Estimates, from a fitted model

Table. ML-estimated elastic constant C13 [GPa].
rhombohedral AlCO₃ (#167), 65
Co2.07Sn1.93, 72
YNi2Mn2C, 73
tetragonal W₀.₉Nb₀.₁O₂.₉₄₁ (#129), 65
AlN₀.₉₉O₀.₀₁, 108
F₂, 2.73
GeC, 73
FeBi2, 44.0
PrCsNbAgO₅, 55
ScAsSe4, 19.0
H₀.₆F₁.₄, 4.03
Sr₀.₂Mg₀.₈Ge₂, 28.0
Be2CO4, 63
RuTaO₄, 193
Cs₂Yb₂YHSe₅, 15.7
LuCd3Ge, 46.6
InCo₂, 83
Sr₃N₂, 34.0
Al(IO₃)₃, 13.9
YNbNi₂B₂, 115
tetragonal La₁.₆₉Sr₀.₃₁SnO₄ (#139), 51